Estimates, from a fitted model

# ML-estimated bandgap [electron-volts]; ML-estimated enthalpy of formation from the elements [eV per atom]; ML-estimated highest Raman-active frequency [cm⁻¹]
Rb3Ga0.9Fe0.1O3: 2.91 -1.81 632
Sr3In2Te2S4: 2.19 -1.53 346
rhombohedral Cu0.7Ba0.3MgC2O6 (R-3c): 3.30 -2.00 1521
Fe0.9Al0.1S: 0.74 -0.63 433
Eu0.05Ce0.95Al3S6: 2.34 -1.67 501
Sr3BeIn6Se13: 2.28 -1.11 412
GdSbCl6: 3.78 -1.75 299
Ta2GaAgPtSe9: 0.93 -0.62 295
P0.04V0.96O2: 0.70 -2.50 839
BaSr2Cl2O2: 5.26 -3.08 403
RbCd0.8Hg0.2Br3: 3.31 -1.44 200
hexagonal Cs2W3SO12 (P6_3): 3.44 -2.12 1151
K0.5Cs1.5TiSe3: 1.52 -1.42 362
Cu3GeO5: 2.49 -1.17 800
KMgAs0.5P0.5: 1.55 -0.82 320
HgH8C2S2I2N4: 2.91 -0.16 3379
SbAg2SF3O4: 3.52 -1.48 1090
CsYAs4O12: 4.67 -1.97 973
Tl8Ge3As6Se19: 1.25 -0.28 289
Fm-3m K2HfBr6: 3.87 -1.89 230
Cu0.65Ga0.615Ge0.3187Sn0.0562S2: 2.17 -0.66 416
KErFe2O5: 1.85 -2.40 691
Sb0.12P0.88: 0.41 -0.03 466
RbF0.92Br0.08: 8.87 -2.81 188
monoclinic K2Mg3O12Se4 (P2_1/c): 5.31 -1.83 865
AgBiS2I8: 1.47 -0.16 316
BaZn0.9Cd0.1Br4: 5.10 -1.86 220
Cd1.07Zn1.93P2: 1.06 -0.30 305
Ti0.97Cu0.03O2: 3.19 -3.23 817
Na0.7K0.3Ag2PS4: 2.87 -0.56 543
LiGdS2: 3.37 -2.07 321
AgRhGeS4: 1.36 -0.46 414